ML estimates for known or invented materials (not simulated directly):

an ML model of a learned potential run on amorphous Si43Se57 finished: ρ = 3.10 g/cm³
an ML model of a learned potential run on amorphous Si76Sr17Sb7 oxynitride with 25% N finished: ρ = 3.09 g/cm³
an ML model of a learned potential run on a-Si0.61Y0.28Sr0.11O1.45N0.2 finished: ρ = 3.50 g/cm³
an ML model of a learned potential run on a-Mg0.75Si0.25O0.96N0.2 finished: ρ = 2.86 g/cm³
an ML model of a learned potential run on a-SiO2–TiO2 (55 mol% SiO2, 45 mol% TiO2) finished: ρ = 2.84 g/cm³
an ML model of a learned potential run on a-Ga57S43 (at.%) finished: ρ = 3.87 g/cm³
an ML model of a learned potential run on a-Sc0.48Si0.43Ti0.09O1.41N0.23 finished: ρ = 3.20 g/cm³
an ML model of a learned potential run on a-Ta0.63Si0.28Y0.09O1.14N0.76 finished: ρ = 6.09 g/cm³
an ML model of a learned potential run on a-SiO2–Al2O3–Ta2O5–TiO2 (49 mol% SiO2, 21 mol% Al2O3, 18.9 mol% Ta2O5, 11.2 mol% TiO2) finished: ρ = 3.83 g/cm³
an ML model of a learned potential run on amorphous Mg53Al38Ta9 oxide finished: ρ = 3.71 g/cm³
an ML model of a learned potential run on a-Ge42Si16S42 (at.%) finished: ρ = 3.04 g/cm³
an ML model of a learned potential run on amorphous Ta55Si25La20 oxide finished: ρ = 5.91 g/cm³
an ML model of a learned potential run on a-Si0.43Mg0.38La0.19O0.89N0.42 finished: ρ = 3.78 g/cm³
an ML model of a learned potential run on amorphous Y44Ta31Si25 oxide finished: ρ = 5.45 g/cm³
an ML model of a learned potential run on a-Ge12As32Te56 (at.%) finished: ρ = 5.24 g/cm³
an ML model of a learned potential run on amorphous Ge25As22Se21Te32 finished: ρ = 4.83 g/cm³
an ML model of a learned potential run on amorphous Ge26Si14Sb5Te55 finished: ρ = 4.98 g/cm³
an ML model of a learned potential run on a-Si14Sb50S36 (at.%) finished: ρ = 4.18 g/cm³
an ML model of a learned potential run on a-Ga25Se55S20 (at.%) finished: ρ = 4.02 g/cm³
an ML model of a learned potential run on amorphous As21Si23S56 finished: ρ = 2.18 g/cm³
an ML model of a learned potential run on amorphous Sb94Sr6 oxide finished: ρ = 4.40 g/cm³
an ML model of a learned potential run on amorphous Sb29Si30S41 finished: ρ = 3.10 g/cm³
an ML model of a learned potential run on amorphous Al69Y16As15 oxide finished: ρ = 3.54 g/cm³
an ML model of a learned potential run on a-Ge45Si8Se47 (at.%) finished: ρ = 4.41 g/cm³
an ML model of a learned potential run on a-Si0.81Y0.19O1.66N0.16 finished: ρ = 2.85 g/cm³
an ML model of a learned potential run on amorphous As62Sb24Se14 finished: ρ = 5.16 g/cm³
an ML model of a learned potential run on a-SiO2–La2O3 (66.7 mol% SiO2, 33.3 mol% La2O3) finished: ρ = 4.55 g/cm³
an ML model of a learned potential run on a-Si53S47 (at.%) finished: ρ = 2.12 g/cm³
an ML model of a learned potential run on a-Si0.93Al0.07O1.2N0.51 finished: ρ = 2.55 g/cm³
an ML model of a learned potential run on a-Ge9S91 (at.%) finished: ρ = 2.10 g/cm³
an ML model of a learned potential run on a-SiO2–La2O3–Sc2O3 (67.5 mol% SiO2, 19.2 mol% La2O3, 13.2 mol% Sc2O3) finished: ρ = 3.92 g/cm³
an ML model of a learned potential run on a-Pb24Si12As9Te23Se32 (at.%) finished: ρ = 4.90 g/cm³